Properties predicted by machine learning:

amorphous Zr–Si (53 at.% Zr and 47 at.% Si) was studied in ML-DFT-r2SCAN (remark: a learned potential made the glass), where its mass density equals 5.50 g/cm³.
triclinic B1 F4 N1 O3 S1 in P1̄ was studied in ML-DFT-r2SCAN, where its CBM effective mass equals 24.0 m₀.
monoclinic Cd2 Hg1 Se1 Te2 in Cm was studied in ML-r2SCAN+rVV10, where its hole effective mass equals 0.51 m₀.
orthorhombic Ag14 Al13 Fe9 Sr2 in Imm2 was studied in ML-DFT-r2SCAN, where its Drude plasma frequency equals 2.96 eV.